Hf₃SiC₂ (ML-estimated indentation hardness: 5.4 GPa)
Ti₀.₄W₀.₆C (ML-estimated indentation hardness: 30.3 GPa)
B₄Al (ML-estimated indentation hardness: 15.4 GPa)
Hf0.24Zr0.76S2 (ML-estimated indentation hardness: 5.1 GPa)